Estimated by a model fitted to DFT

cubic Sc2O3, complex of Mo at a Sc site and an extra, interstitial H atom by ML-HSE06 (remark: shallow levels aren't counted) -> thermodynamic +4/+3 level above the valence band 1.49 eV
rutile GeO2, C at an O site next to an extra, interstitial Na atom by ML-predicted HSE06 (remark: shallow levels aren't counted) -> transition level above valence band (+7/+5) 0.46 eV
wurtzite AlN, nearest-neighbor pair of P substituting for Al and Li in place of one Al atom by surrogate HSE06 -> fixed-charge binding energy (q = +1) 1.54 eV
rhombohedral LaAlO3, Hf_La-Lu_Al complex by ML-HSE06 -> binding energy of the neutral pair 0.35 eV